ML-r²SCAN+rVV10 with HSE06 band edges predicts that P6/mmm VB<sub>2</sub>(10-11) on top of C2/c Ta<sub>2</sub>O<sub>5</sub>(100) (remark: this method failed a lab check) has a φ<sub>Bn</sub> of 0.66 eV.

ML-r2SCAN predicts that NaRh<sub>2</sub>O<sub>4</sub> in Fd-3m (remark: without LO-TO splitting) has a highest Γ-point phonon frequency of 608 cm^-1.

ML-r2SCAN gives Y<sub>6</sub>WO<sub>12</sub> in R-3 a modulus of rigidity of 75 GPa.

ML-r²SCAN+rVV10 gives K4CsVWO4F8 in P-1 an estimated bandgap of 3.44 eV.

ML-r2SCAN gives the amorphous HfO<sub>2</sub>/AuTc interface (remark: a learned potential made the glass; this method failed a lab check) a metal gate effective work function of 4.56 eV.

ML-r2SCAN gives FrAlZn<sub>3</sub>SeS<sub>4</sub> in I-42m a high-frequency dielectric constant ε<sub>∞</sub> (r2SCAN) of 4.84.

ML-r²SCAN+rVV10 gives RaSrZn<sub>5</sub>As<sub>2</sub>SeS<sub>3</sub> in Cm an electron band mass of 0.233 mₑ.

ML-r²SCAN+U gives Co3MnO4 in Pmn21 an electron band mass of 0.43 mₑ.

ML-r2SCAN predicts that the amorphous Al<sub>2</sub>O<sub>3</sub>/crystalline CuW interface, with 2 O/nm² at the interface (remark: a learned potential made the glass; this method failed a lab check) has a metal gate effective work function of 4.42 eV.

ML-HSE06 + spin-orbit coupling gives GaSb/GaP0.6875Sb0.3125 on Ge(001) (remark: this method failed a lab check) a valence-band offset (GaSb minus GaP<sub>0.6875</sub>Sb<sub>0.3125</sub>) of 0.92 eV.

ML-HSE06 gives NaLiPaSe3 in P21/m an estimated bandgap of 2.16 eV.

ML-r²SCAN+rVV10 gives Pb<sub>7</sub>H<sub>5</sub>O<sub>2</sub>Br in P-1 an electron band mass of 0.40 mₑ.

ML-r²SCAN+rVV10 predicts that the (100) surface plane of YGaS<sub>3</sub> in P2<sub>1</sub>/c has an IP of 6.32 eV.

ML-r²SCAN+rVV10 predicts that Pa-3 PdSb2(100) on Pnma SrCO3(001) (remark: this method failed a lab check) has a work of separation of 0.32 J/m².

ML-r2SCAN gives Ta<sub>3</sub>Al<sub>28</sub>In<sub>8</sub>N<sub>41</sub> in P-1 a high-frequency dielectric constant ε<sub>∞</sub> (r2SCAN) of 5.01.

ML-r²SCAN+rVV10 gives amorphous Ge11Te79S10 (remark: a learned potential made the glass) a formation energy of 0.07 eV per atom.